## Sr₃Li₂Cd₂S₉ (P1̄)
ML-r2SCAN+rVV10 results
average volume per atom: 22.5 Å^3/atom

## ZrNbCu₄Pt₂ (P3̄m1)
ML-r2SCAN results
average volume per atom: 14.7 Å^3/atom

## CsSi2Sn2O8 (F222)
ML-r2SCAN results
average volume per atom: 15.2 Å^3/atom

## PdMgAg2 (Fm-3m)
ML-r2SCAN results
average volume per atom: 16.6 Å^3/atom

## V₆AuSn (P4̄2m)
ML-r2SCAN+rVV10 results
average volume per atom: 15.0 Å^3/atom

## NbSeBr (Cmcm)
ML-r2SCAN results
average volume per atom: 24.6 Å^3/atom

## Cu2ZrSe3 (P21/m)
ML-r2SCAN+rVV10 results
average volume per atom: 21.5 Å^3/atom

## LiHf₂RhBi₂ (P4/mmm)
ML-r2SCAN results
average volume per atom: 22.7 Å^3/atom

## EuCo₂VO₆ (R3)
ML-r2SCAN+U results
average volume per atom: 11.0 Å^3/atom

## AgRh₂Ir (I4̄m2)
ML-r2SCAN results
average volume per atom: 14.6 Å^3/atom

## RbAl₂SnO₅ (P2₁/c)
ML-r2SCAN+rVV10 results
average volume per atom: 15.0 Å^3/atom

## Ac₅AsP₄ (Immm)
ML-r2SCAN+rVV10 results
average volume per atom: 31.3 Å^3/atom